# Predictions of a model fitted to DFT (not calculations)

When amorphous (Ta2O5)0.242(TiO2)0.36(GeO2)0.311(HfO2)0.087 is calculated with ML-r2SCAN meta-GGA (remark: a learned potential made the glass), the ε(0) is 16.0. When rhombohedral ZnGa4As4Te in R3m is calculated with ML-r2SCAN meta-GGA, the static relative permittivity is 13.6. When monoclinic Sc2(SiO3)2(SiO4) in P21/c is calculated with ML-r2SCAN+rVV10, averaged at 300 K, the average effective mass of holes is 6.7 m_0. We ran ML-GW (G0W0@r2SCAN) on orthorhombic AlGaP4 (aluminum gallium phosphide) in Imm2 and found that its estimated Eg is 1.35 eV. When an isolated Cr impurity in body-centered tetragonal indium is calculated with ML-r2SCAN meta-GGA, the dissolution energy from the elemental solute is 0.83 eV. When amorphous (TiO2)0.79(GeO2)0.21 is calculated with ML-r2SCAN+rVV10 (remark: a learned potential made the glass), the mass per unit volume is 3.95 g/cm³. We ran ML-r2SCAN+U on the (100) surface of Ba2YGa4Ge4IrO8 in P21/c and found that its specific surface energy is 0.79 J/m². When SrSnO3/Ba0.5Ca0.5ZrO3 on SrTiO3(001) is calculated with an ML model of a dielectric-dependent hybrid + spin-orbit coupling (remark: this method failed a lab check), the barrier height for electrons going from SrSnO3 to Ba0.5Ca0.5ZrO3 is 1.22 eV. We ran ML-HSE06 hybrid DFT on a substitutional vanadium impurity at the cadmium site in cubic Cd3BeSe4 (cadmium beryllium selenide) in P-43m (remark: further charges may be stable) and found that its ε(+/0) − Ev is 1.28 eV. We ran ML-r2SCAN meta-GGA on the (10-10) face of rhombohedral Sc3Nb2C4 (scandium niobium carbide) in R-3m and found that its specific surface energy is 1.98 J/m². We ran ML-r2SCAN meta-GGA on the monoclinic Sb5Te8(11-2) surface in C2/m and found that its E_ads of NH2 (r2SCAN) is 0.42 eV. When monoclinic Li2ScFe2NiO10 in Cm is calculated with ML-r2SCAN+U, the me* is 3.0 m_0.